Neural-network predictions for known or invented materials (not simulated directly).

With ML-r2SCAN+rVV10, we obtain for V2O5 (space group Pmmn) an average linear thermal expansivity at T = 300 K of 12.4 10⁻⁶/K.
With ML-HSE06 + spin-orbit coupling, we obtain for the In$_{x}$Ga$_{1-x}$P (x = 0.9375)–ZnSe$_{1-x}$Te$_{x}$ (x = 0.3125) heterointerface (substrate: In$_{0.625}$Al$_{0.375}$As(001)) (remark: this method failed a lab check) a VBO (In$_{0.9375}$Ga$_{0.0625}$P − ZnSe$_{0.6875}$Te$_{0.3125}$) of -0.02 eV.
Calculations on amorphous P89Sr11 oxide with ML-HSE06 (remark: a learned potential made the glass) yield a predicted bandgap energy with band tails included of 5.57 eV.
With ML-HSE06, we obtain for the Sc$_{\mathrm{Ga}}$ defect in Ga$_{4}$GeO$_{8}$ (space group C2/m, monoclinic) (remark: further charges may be stable) a (+1/0) defect level above the top of the valence band of 0.66 eV.
With ML-r2SCAN, we obtain for Mg$_{3}$O$_{5}$Se$_{2}$Si$_{2}$ (space group Cmc2$_{1}$, orthorhombic) a bulk modulus B$_{0}$ of 84 GPa.
With ML-HSE06, we obtain for C$_{24}$H$_{18}$Cl$_{2}$N$_{4}$O$_{2}$ (space group P$\bar{1}$, triclinic) an ε$_{∞}$ of 3.07.
Calculations on Tl2SiTe3 (space group P1) with ML-r2SCAN+rVV10 yield a bulk modulus B$_{0}$ of 18.9 GPa.
With ML-r2SCAN+rVV10, we obtain for P42/mnm TaO2(110) on Pm-3m ZrIr3(111) (remark: this method failed a lab check) an ideal work of separation (W$_{sep}$) of 2.66 J/m2.
Calculations on B$_{4}$TbV (space group Pbam, orthorhombic) with ML-r2SCAN (remark: 4f levels left out) yield a predicted energy band gap of 0.00 eV.
With ML-r2SCAN, we obtain for CaMg$_{2}$Pt$_{2}$ (space group I4/mmm, tetragonal) an ω$_{p}$ of 5.11 eV.
Calculations on melt-quenched amorphous B$_{10}$Ni$_{34}$P$_{33}$W$_{23}$ with ML-r2SCAN (remark: a learned potential made the glass; the modulus is about 15% above a fully relaxed glass's) yield an E-modulus of 155 GPa.
With ML-r2SCAN with HSE06 band edges, we obtain for interstitial Nb in ErNbO4 (space group I41/a) (in the growth that favours it most) (remark: further charges may be stable) a defect formation enthalpy with the Fermi energy at midgap of 0.59 eV.
Calculations on In0.8125Ga0.1875As0.875Sb0.125/Zn0.75Cd0.25S0.5Te0.5 on InAs0.9375Sb0.0625(110) with ML-HSE06 + spin-orbit coupling (remark: this method failed a lab check) yield a VBO (In$_{0.8125}$Ga$_{0.1875}$As$_{0.875}$Sb$_{0.125}$ − Zn$_{0.75}$Cd$_{0.25}$S$_{0.5}$Te$_{0.5}$) of 0.49 eV.
Calculations on BiYO3/BaZr0.5Sn0.5O3 on Ba0.5Sr0.5ZrO3(001) with an ML model of a dielectric-dependent hybrid + spin-orbit coupling (remark: this method failed a lab check) yield a VBO (BiYO$_{3}$ − BaZr$_{0.5}$Sn$_{0.5}$O$_{3}$) of 1.30 eV.
Calculations on the (111) facet of Cl$_{6}$H$_{2}$Pt (space group C2/c, monoclinic) (from the bulk band edges) with ML-r2SCAN+rVV10 yield an ionisation energy of 7.49 eV.
With ML-r2SCAN, we obtain for KPrPoO3 (space group C2/m) a static dielectric constant of 13.7.
With ML-r2SCAN, we obtain for Sc and Zr on each other's sites in Sc2ZrTe5 (space group Pnma) (charge: 0) a formation energy of a pair of neighbouring anti-site defects of 0.38 eV.
With ML-r2SCAN+rVV10, we obtain for Br$_{2}$Cs$_{2}$I$_{4}$Sn (space group C2/m, monoclinic) a predicted energy band gap of 0.70 eV.
Calculations on Cr(110) on a Sn-terminated orthorhombic perovskite-structured CaSnO$_{3}$(010) substrate with ML-r2SCAN+rVV10 with HSE06 band edges yield a Schottky barrier to the conduction band of 0.63 eV.
Calculations on a NbZn$_{3}$/InAlP$_{2}$(110) stack with ML-r2SCAN yield a γ$_{int}$ of 0.91 J/m2.
Calculations on the β-(Al$_{x}$Ga$_{1-x}$)$_{2}$O$_{3}$ (x = 0.625)–β-Al$_{x}$In$_{1-x}$GaO$_{3}$ (x = 0.5) heterointerface (substrate: β-Al$_{1.25}$In$_{0.25}$Ga$_{0.5}$O$_{3}$(001)) with an ML model of a dielectric-dependent hybrid + spin-orbit coupling (remark: this method failed a lab check) yield a VBO (β-Al$_{1.25}$Ga$_{0.75}$O$_{3}$ − β-Al$_{0.5}$In$_{0.5}$GaO$_{3}$) of -0.50 eV.
With ML-r2SCAN+rVV10, we obtain for amorphous Si66Ba24Al10 oxynitride with 16% N (remark: a learned potential made the glass) a formation energy per atom (E$_{form}$) of -2.79 eV/atom.
Calculations on Ga$_{2}$Ni$_{2}$O$_{5}$ (space group Pna2$_{1}$, orthorhombic) with ML-HSE06 yield an ε$_{∞}$ of 3.99.
Calculations on melt-quenched amorphous In$_{0.47}$Zn$_{0.41}$Ga$_{0.12}$O$_{1.295}$ with ML-r2SCAN+rVV10 (remark: a learned potential made the glass) yield a density of 6.25 g/cc.
With ML-r2SCAN+rVV10, we obtain for a Ga(010) contact to monolayer BiOCl an unrelaxed W$_{sep}$ of 0.21 J/m2.
Calculations on paired P-on-O and O-on-P antisites in Ca$_{5}$O$_{12}$P$_{3}$ (space group P6$_{3}$/m, hexagonal) (charge: 0) with ML-r2SCAN yield a formation energy of a pair of neighbouring anti-site defects of 5.66 eV.
With ML-HSE06, we obtain for AcCl$_{7}$Pb$_{15}$Se$_{13}$ (space group I$\bar{4}$2m, tetragonal) a predicted energy band gap of 1.57 eV.
Calculations on tetragonal NbO$_{2}$(100) covered by cubic Dy$_{2}$O$_{3}$(110) with ML-r2SCAN+rVV10 (remark: this method failed a lab check) yield an ideal work of separation (W$_{sep}$) of 1.55 J/m2.
With ML-HSE06 + spin-orbit coupling, we obtain for In0.4375Ga0.5625As0.0625P0.9375/In0.4375Al0.5625As0.1875P0.8125 on GaAs(001) (remark: this method failed a lab check) a CBO (In$_{0.4375}$Al$_{0.5625}$As$_{0.1875}$P$_{0.8125}$ − In$_{0.4375}$Ga$_{0.5625}$As$_{0.0625}$P$_{0.9375}$) of 0.00 eV.
Calculations on amorphous Si53Al32Y15 oxide with an ML model of a learned potential yield a density of 2.84 g/cc.
With ML-r2SCAN, we obtain for As$_{2}$N$_{3}$Sc (space group Cmc2$_{1}$, orthorhombic) (remark: without LO-TO splitting) a maximum zone-center phonon frequency (no LO-TO splitting) of 867 cm⁻¹.
Calculations on a NbN(100) contact to monolayer h-BN with ML-r2SCAN+rVV10 with HSE06 band edges (remark: this method failed a lab check) yield a Schottky barrier to the conduction band of 1.30 eV.